Surrogate-model predictions for real and hypothetical materials (not calculations):

glassy silicon tantalum oxynitride (Si0.75Ta0.25O1.708N0.278) | an ML model of a learned potential | mass density 3.6 g cm⁻³
amorphous As25Si17S58 | an ML model of a learned potential | mass density 2.3 g cm⁻³
amorphous Ge44Mg33Ta16Al7 oxynitride with 40% N | an ML model of a learned potential | mass density 4.7 g cm⁻³
amorphous Si54Al31Ti15 oxynitride with 12% N | an ML model of a learned potential | mass density 2.6 g cm⁻³
glassy Ge–Sb–Te–Se (20 at.% Ge, 6 at.% Sb, 43 at.% Te and 31 at.% Se) | an ML model of a learned potential | mass density 4.9 g cm⁻³
glassy aluminum scandium silicon magnesium oxynitride (Al0.4Sc0.29Si0.22Mg0.09O0.866N0.466) | an ML model of a learned potential | mass density 3.2 g cm⁻³
glassy Sc0.56Ge0.44Ox | an ML model of a learned potential | mass density 3.8 g cm⁻³
amorphous Sr43Ta34Si23 oxynitride with 20% N | an ML model of a learned potential | mass density 5.3 g cm⁻³
glassy Y0.47Si0.4Mg0.13Ox | an ML model of a learned potential | mass density 3.9 g cm⁻³
glassy Ge–Si–Te–Se (35 at.% Ge, 6 at.% Si, 34 at.% Te and 25 at.% Se) | an ML model of a learned potential | mass density 4.7 g cm⁻³
glassy Ge–Si–Se (15 at.% Ge, 26 at.% Si and 59 at.% Se) | an ML model of a learned potential | mass density 3.5 g cm⁻³
amorphous Sb78Al19Sc3 oxide | an ML model of a learned potential | mass density 4.2 g cm⁻³